Formula & Space group & Method & Result \\
\hline
C$_{12}$H$_{8}$N$_{2}$O$_{6}$U & Cc & ML-r2SCAN+rVV10 & hole eff. mass 11.4 m_0 \\
calcium magnesium telluride (CaMg$_{3}$Te$_{4}$) & P-3m1 & ML-r2SCAN+rVV10 & hole eff. mass 0.70 m_0 \\
CH$_{3}$OSeCl & P2$_{1}$/c & ML-r2SCAN+rVV10 & hole eff. mass 2.00 m_0 \\
calcium gallium oxide (Ca$_{3}$Ga$_{4}$O$_{9}$) & Cmm2 & an ML model of a calculation of effective masses (r2SCAN on HSE06's structure, without spin-orbit coupling) & average hole effective mass 8.1 m_0 \\
C$_{12}$H$_{12}$Br$_{4}$O$_{8}$Mg & P-1 & ML-r2SCAN+rVV10 & hole eff. mass 6.2 m_0 \\
LiBrF$_{6}$ & R-3 & ML-r2SCAN & hole eff. mass 7.8 m_0 \\
silver niobium oxide (AgNbO$_{3}$) & R-3 & ML-r2SCAN & hole eff. mass 2.89 m_0 \\
CaCoNiAsO$_{6}$ & P-1 & ML-r2SCAN+U & hole eff. mass 8.2 m_0 \\
WAlCN & Pnnm & ML-r2SCAN & hole eff. mass 0.42 m_0 \\
Ca$_{10}$Al$_{15}$V$_{5}$Te$_{16}$S$_{24}$ & P-1 & ML-r2SCAN & hole eff. mass 9.5 m_0 \\
potassium zinc bismuth oxide (K$_{3}$Zn$_{2}$BiO$_{6}$) & C2/m & ML-r2SCAN & hole eff. mass 4.7 m_0 \\
Sr$_{2}$PaCuAs$_{6}$Se$_{5}$S$_{9}$ & Cm & ML-r2SCAN+rVV10 & hole eff. mass 2.10 m_0 \\
Gd$_{2}$OSe$_{2}$ & C2/m & ML-r2SCAN+rVV10 & hole eff. mass 1.01 m_0 \\
CH$_{6}$O$_{8}$P$_{2}$Pu & P2$_{1}$/c & ML-r2SCAN+rVV10 & hole eff. mass 15.8 m_0 \\
Mg$_{4}$Co$_{2}$P$_{2}$O$_{13}$ & Cmc2$_{1}$ & ML-r2SCAN & hole eff. mass 9.3 m_0 \\
potassium magnesium cadmium chloride (K$_{9}$Mg$_{4}$Cd$_{2}$Cl$_{21}$) & Immm & ML-r2SCAN & hole eff. mass 3.8 m_0 \\
Mg2NiSn3F18 & P-1 & ML-r2SCAN & hole eff. mass 24.6 m_0 \\
ZrCo$_{4}$Cu$_{2}$Ge$_{2}$Br$_{10}$ & P4/mmm & ML-r2SCAN+rVV10 & hole eff. mass 0.98 m_0 \\
CsRb3Cl4 & Imm2 & ML-r2SCAN+rVV10 & hole eff. mass 3.3 m_0 \\
C$_{20}$H$_{11}$Br$_{2}$NO$_{2}$ & P-1 & ML-r2SCAN+rVV10 & hole eff. mass 7.1 m_0 \\
strontium copper platinum selenide (Sr$_{7}$CuPt$_{2}$Se$_{12}$) & C2 & ML-r2SCAN & hole eff. mass 3.2 m_0 \\
Sn4H10CaN2O10 & C2/c & ML-r2SCAN+rVV10 & hole eff. mass 6.4 m_0 \\
SrUO$_{2}$(TeO$_{3}$)$_{2}$ & P-1 & ML-r2SCAN & hole eff. mass 3.9 m_0 \\
strontium hexaluminate (SrAl$_{12}$O$_{19}$) & P6$_{3}$mc & ML-r2SCAN & hole eff. mass 2.90 m_0 \\